Estimates, from a fitted model

compound | ML-estimated atomic volume [Å³]
NaTe<sub>3</sub>I<sub>3</sub>O<sub>16</sub>: 14.57
ScPS<sub>4</sub>: 22.3
Si2Ir: 15.04
KSrFe<sub>5</sub>O<sub>9</sub>: 13.51
GaVMoO<sub>7</sub>: 14.24
La<sub>3</sub>ZrGa<sub>5</sub>O<sub>14</sub>: 13.20
Ba<sub>5</sub>Y<sub>8</sub>Zn<sub>4</sub>O<sub>21</sub>: 14.22
RbCu(NO2)3: 13.96
Rb<sub>2</sub>NaAl<sub>3</sub>Cl<sub>12</sub> (space group P2<sub>1</sub>/m, No. 11): 29.2
PH<sub>8</sub>N<sub>2</sub>Cl<sub>6</sub>: 15.08
Cu<sub>3</sub>Pt<sub>2</sub>: 13.22
RbCu3P3O10F4: 13.33
Rb<sub>3</sub>PrH<sub>5</sub>O<sub>11</sub>: 13.87
Na<sub>2</sub>MoF<sub>6</sub> (space group P4<sub>2</sub>2<sub>1</sub>2, No. 94): 14.06
Rb2DyGaSi4O12: 15.03
AsVPd: 14.85
CaNiPd2Zn: 16.46
H8C4NClO2: 9.33
Ba<sub>7</sub>Ge<sub>6</sub>: 33.7
Ba11Pd3C8: 28.3
NH<sub>5</sub>ZnC<sub>3</sub>O<sub>2</sub>W: 11.00
NaZnH<sub>5</sub>Ir<sub>2</sub>Nb<sub>2</sub>O<sub>6</sub>: 10.45
SC<sub>4</sub>Br<sub>4</sub>O<sub>2</sub>: 21.8
LaGePd3: 18.52
BaH<sub>2</sub>AgSO<sub>3</sub>F: 13.72
Cs<sub>2</sub>V<sub>4</sub>Be<sub>4</sub>O<sub>15</sub> (space group C2/c, No. 15): 14.78
Pr3MnO7: 13.62
B<sub>2</sub>NbGa: 10.97
TaNa<sub>3</sub>Se<sub>4</sub> (space group P-43m, No. 215): 31.4
Rb<sub>3</sub>B<sub>20</sub>: 10.89
SrCaGeO<sub>4</sub>: 14.69
Y2Ba2Zn3LuO8: 14.51